# Estimates from a network trained on simulations for materials that may not exist

Q: What does ML-r2SCAN give for the neutral W vacancy in Fe5WSi4 in P4/mmm (μ_W at the W-rich limit)?
A: The formation energy is 1.15 eV.

Q: What does ML-r2SCAN give for the neutral Cs vacancy in Rh2Ca2Sr27Cs6 in I-43m (μ_Cs at the Cs-rich limit)?
A: The formation energy is 0.78 eV.

Q: What does ML-r2SCAN+rVV10 give for the neutral Ga vacancy in Ga4Sb3As in P-43m (μ_Ga at the Ga-rich limit)?
A: The formation energy is 2.24 eV.

Q: What does ML-PBEsol give for the neutral In vacancy in In5NiSr in P4/mmm (μ_In at the In-rich limit)?
A: The formation energy is 0.82 eV.

Task: estimate the ML-r2SCAN result for a neutral O vacancy in HfW6O12 in R-3 (O-rich).
Answer: formation energy 5.34 eV

Q: What does ML-r2SCAN+rVV10 give for the neutral Se vacancy in AlInAg2Se4 in I-4 (μ_Se at the Se-rich limit)?
A: The formation energy is 2.38 eV.

Q: What does ML-r2SCAN+U give for the neutral B vacancy in Bi2B4O9 in Pbam (μ_B at the B-rich limit)?
A: The formation energy is 9.85 eV.

Task: estimate the ML-r2SCAN result for the neutral O vacancy in Mo2Ag2O7 in C2 (μ_O at the O-rich limit).
Answer: formation energy 3.42 eV

Q: What does ML-r2SCAN+U give for the neutral O vacancy in Bi8As2Pb2O19 in Pbcm (μ_O at the O-rich limit)?
A: The formation energy is 1.91 eV.

Task: estimate the ML-r2SCAN result for the neutral Si vacancy in Ga8Si in I4/mmm (μ_Si at the Si-rich limit).
Answer: formation energy -0.28 eV

Task: estimate the ML-r2SCAN result for the neutral P vacancy in PtP3 in Im-3 (μ_P at the P-rich limit).
Answer: formation energy 1.79 eV

Task: estimate the ML-r2SCAN+rVV10 result for a neutral Se vacancy in Cs2SeS in P31m (Se-rich).
Answer: formation energy 0.96 eV

Task: estimate the ML-r2SCAN result for the neutral Cu vacancy in MnCuGeS4 in Imma (μ_Cu at the Cu-rich limit).
Answer: formation energy 1.26 eV

Q: What does ML-r2SCAN give for a neutral O vacancy in PbCdRu2O7 in Imma (O-rich)?
A: The formation energy is 1.43 eV.

Task: estimate the ML-r2SCAN+rVV10 result for a neutral S vacancy in CsAl2Ga2Ag5S9 in P1 (S-rich).
Answer: formation energy 2.38 eV

Task: estimate the ML-r2SCAN result for the neutral Pd vacancy in Pd3Ni in P63/mmc (μ_Pd at the Pd-rich limit).
Answer: formation energy 1.08 eV

Q: What does ML-r2SCAN give for the neutral N vacancy in Sn2BeN2 in Pmc21 (μ_N at the N-rich limit)?
A: The formation energy is 1.74 eV.

Q: What does ML-r2SCAN give for a neutral Ag vacancy in ScCu17Ag in R3m (Ag-rich)?
A: The formation energy is 1.16 eV.

Task: estimate the ML-r2SCAN+rVV10 result for the neutral Te vacancy in GeSn2Te4 in R3m (μ_Te at the Te-rich limit).
Answer: formation energy 1.00 eV

Task: estimate the ML-r2SCAN result for the neutral Cu vacancy in Zn7Cu in P-6m2 (μ_Cu at the Cu-rich limit).
Answer: formation energy 0.29 eV

Task: estimate the ML-r2SCAN result for a neutral Ba vacancy in BaPd2Si2 in I4/mmm (Ba-rich).
Answer: formation energy 3.51 eV

Q: What does ML-r2SCAN give for a neutral Zr vacancy in GeZrN2 in P3m1 (Zr-rich)?
A: The formation energy is 6.05 eV.

Task: estimate the ML-r2SCAN+U result for the neutral Ba vacancy in Os2CaBa3O9 in P63/mmc (μ_Ba at the Ba-rich limit).
Answer: formation energy 7.06 eV

Q: What does ML-r2SCAN give for a neutral Sn vacancy in Ni2SnO4 in Imma (Sn-rich)?
A: The formation energy is 8.06 eV.